Machine-learning estimates, not calculations

ML-estimated HSE06 run on alpha-SnO (P4/nmm), P on Sn's site next to Zr on Sn's site finished: pair binding energy for a Fermi level at mid-gap = 0.17 eV
ML-HSE06 run on HfZrO4 (Pc), complex of substitutional Ga on the O sublattice and an O atom at an interstitial site, an ordered alloy finished: binding energy at E_F = the conduction band's bottom = 0.1 eV
surrogate HSE06 run on antiferrodistortive SrTiO3, Re substituting for Sr paired with substitutional F on the O site at nearest-neighbour distance finished: charge-conserving binding energy for F_O(+1) + Re_Sr(+2) → F_O–Re_Sr(+3) = -0.07 eV
ML-HSE06 run on wurtzite AlN, nearest-neighbor pair of Ta at an Al site and Fe at an Al site finished: energy released by the reaction Fe_Al(-1) + Ta_Al(0) → Fe_Al–Ta_Al(-1) = 0.64 eV
surrogate HSE06 run on monoclinic HfO2 (P21/c), single N interstitial immediately neighbouring Y substituting for Hf finished: fixed-charge binding energy for Y_Hf(-1) + N_i(-3) → Y_Hf–N_i(-4) = -0.35 eV
surrogate HSE06 run on bixbyite In2O3, first-neighbour pair formed by Li at a site normally held by In and a single H interstitial finished: binding energy (positive if they attract) (Li_In(+1) + H_i(+1) → Li_In–H_i(+2)) = 0.47 eV
surrogate HSE06 run on InGaZnO4 (P2/m), Sb-on-Zn substitution with Ba at a site normally held by In as its nearest neighbour, an ordered alloy finished: binding energy (positive if they attract) (Ba_In(-1) + Sb_Zn(+1) → Ba_In–Sb_Zn(0)) = 0.39 eV
ML-estimated HSE06 run on fluorite CaF2, Nb substituting for Ca paired with a Mn atom at an interstitial site finished: pair binding energy (Nb_Ca(0) + Mn_i(0) → Nb_Ca–Mn_i(0)) = 1.26 eV
surrogate HSE06 run on α-quartz SiO2, nitrogen substituting for oxygen next to zinc on the silicon site finished: binding energy (attraction positive) for N_O(0) + Zn_Si(0) → N_O–Zn_Si(0) = 2.73 eV
ML-predicted HSE06 run on α-BeO, Na on Be's site next to interstitial Na finished: stabilization energy of the pair in Na_Be(-1) + Na_i(-1) → Na_Be–Na_i(-2) = 0.04 eV
ML-predicted HSE06 run on diamond, nearest-neighbor pair of a Si_C substitution and a N_C substitution finished: complex binding energy for total charge +1 = 1.14 eV
surrogate HSE06 run on monoclinic ZrO2, C_Zr-N_i pair finished: binding energy of the pair in charge state +2 = 2.26 eV
ML-HSE06 run on rutile TiO2, Cu interstitial paired with F on the O sublattice at nearest-neighbour distance finished: fixed-charge binding energy for F_O(0) + Cu_i(0) → F_O–Cu_i(0) = 0.15 eV
ML-estimated HSE06 run on rutile GeO2, Sn_Ge-Y_Ge complex finished: binding energy of the complex formed via Sn_Ge(0) + Y_Ge(-1) → Sn_Ge–Y_Ge(-1) = -0.06 eV
ML-estimated HSE06 run on silicon, complex of As on the Si sublattice and interstitial Cr at nearest-neighbour separation finished: reaction energy gain for As_Si(+1) + Cr_i(0) → As_Si–Cr_i(+1) = 0.11 eV
estimated HSE06 run on rutile SnO2 (P42/mnm), C_O-Zn_Sn complex finished: binding energy in the neutral charge state = 6.06 eV
ML-predicted HSE06 run on SiGe, ordered as zinc blende (the real alloy is random), B on the Ge sublattice as a nearest neighbour of an interstitial Ge atom finished: binding energy (positive if they attract) (B_Ge(-1) + Ge_i(+2) → B_Ge–Ge_i(+1)) = 1.29 eV
ML-predicted HSE06 run on 4H-SiC, Be in place of one C atom paired with Mg in place of one Si atom finished: fixed-charge binding energy (q = +2) = 1.91 eV
ML-predicted HSE06 run on zinc-blende GaAs, Cd on Ga's site next to a vacancy of Ga finished: charge-conserving binding energy for Cd_Ga(-1) + v_Ga(-3) → Cd_Ga–v_Ga(-4) = -0.78 eV
estimated HSE06 run on β-Si3N4 (P63/m), C on Si's site next to Sn on Si's site finished: energy gain upon C_Si(-2) + Sn_Si(0) → C_Si–Sn_Si(-2) = 1.06 eV
ML-estimated HSE06 run on zinc-blende InP, nearest-neighbour configuration of one Ga atom in place of a host P atom and Fe at an interstitial site finished: charge-conserving binding energy for Ga_P(+1) + Fe_i(+1) → Ga_P–Fe_i(+2) = 0.57 eV
estimated HSE06 run on monoclinic Ga2O3, Hf_Ga-Na_Ga complex finished: binding energy at E_F = the conduction band's bottom = 1.02 eV
ML-predicted HSE06 run on θ-Al2O3, C-on-Al substitution in the first coordination shell of the Mn_i defect finished: binding energy, neutral complex from neutral partners = 3.03 eV
ML-HSE06 hybrid DFT run on 2H-WSe2, complex of a vanadium interstitial and Al substituting for W finished: binding energy (positive if they attract) (Al_W(-2) + vanadium_i(+1) → Al_W–vanadium_i(-1)) = 2.35 eV